Crystal  Symmetry  System  Functional  Result
orthorhombic intermetallic Ti4Mo3Ni  Pmmm  -  ML-r²SCAN  plasmonic quality −ε1/ε2 at 633 nm 0.22
Hg5Te3O12  P-62m  at 300 K  ML-r²SCAN  four phonon percent of heat carrying phonons scattering 19.5
tetragonal LaRh2B2C  I4/mmm  -  ML-r²SCAN  rms Fermi velocity 6.02 ×10⁵ m/s
LiCu(IO3)3  P-1  -  ML-r²SCAN  Curie Weiss temperature 2 K